Estimated by a model fitted to DFT

[ML-predicted r2SCAN+rVV10] ZrNi3(0001)/PrCd(111) junction: work of separation = 3.05 J/m²
[ML-predicted r2SCAN+rVV10] RuB2(100)/Ca3PN(110) junction (remark: this method failed a lab check: work of separation): work of separation = 1.39 J/m²
[ML-predicted r2SCAN+rVV10] PtTe2(0001)/YIr2(111) junction: work of separation = 2.13 J/m²
[ML-predicted r2SCAN+rVV10] Mo2C(010)/Mg3Sb2(0001) junction (remark: this method failed a lab check: work of separation): work of separation = 2.39 J/m²
[ML-predicted r2SCAN+rVV10] HfSi2(021)/W2B(101) junction: work of separation = 4.12 J/m²
[ML-predicted r2SCAN+rVV10] TmAu(110)/Mg(10-10) junction: work of separation = 1.74 J/m²
[ML-predicted r2SCAN+rVV10] Nb3Pt(100)/Nb3Ge(100) junction: work of separation = 5.2 J/m²
[ML-predicted r2SCAN+rVV10] Cu(110)/PrAlO3(11-20) junction (remark: this method failed a lab check: work of separation): work of separation = 1.26 J/m²
[ML-predicted r2SCAN+rVV10] Rb2Te(110)/Zn2SnO4(010) [spinel (110)] junction: work of separation = 0.96 J/m²
[ML-predicted r2SCAN+rVV10] Pm(0001)/Ti5Se4(100) junction: work of separation = 1.58 J/m²
[ML-predicted r2SCAN+rVV10] Hf3Al3C5(0001)/Ba3P4(100) junction (remark: this method failed a lab check: work of separation): work of separation = 1.62 J/m²
[ML-predicted r2SCAN+rVV10] TbHg(110)/Hf2Si(101) junction: work of separation = 2.59 J/m²
[ML-predicted r2SCAN+rVV10] PaIr3(100)/ScPt3(111) junction: work of separation = 4.18 J/m²
[ML-predicted r2SCAN+rVV10] Cu2HgSiSe4(010)/HgF2(111) junction: work of separation = 0.72 J/m²
[ML-predicted r2SCAN+rVV10] Ru(0001)/ZnO(10-10) junction (remark: this method failed a lab check: work of separation): work of separation = 1.92 J/m²
[ML-predicted r2SCAN+rVV10] tetragonal YSi2(101)/Pm(0001) junction: work of separation = 2.55 J/m²